Learned estimates of DFT results for materials that may not exist (not calculations):

Compound	Symmetry	Case	Functional	Remark	Result
orthorhombic La3MnN3	Cmcm	-	ML-DFT (r2SCAN)	without LO-TO splitting	highest phonon wavenumber at q = 0 (without LO–TO splitting) 568 cm^-1
Pb2CdO2I2	C2/m	-	ML-r2SCAN+rVV10	without LO-TO splitting	highest phonon wavenumber at q = 0 (without LO–TO splitting) 479 cm^-1
trigonal Cs2RuF6	P-3m1	-	ML-DFT (r2SCAN)	-	m_h 43 m_e
monoclinic Cs7Co4F15	P21/c	-	ML-hybrid DFT (HSE06)	-	predicted bandgap energy 4.87 eV
tetragonal Cs8N (3 1 0) surface	I4/m	-	ML-DFT (r2SCAN)	-	electron work function 1.84 eV
rhombohedral Mn2TiSnO6	R3	O diffusion via vacancies, ion charge: -2, path: the easiest	ML-HSE06 on a learned potential's paths	-	migration energy 0.80 eV
monoclinic GdP5	P21/m	-	ML-r2SCAN, quasi-harmonic to first order	-	r2SCAN-calculated average linear thermal expansivity at T = 300 K 7.9 ppm/K
ScMo2O7F	P2/c	-	ML-GW (G0W0 from r2SCAN)	-	predicted bandgap energy 4.60 eV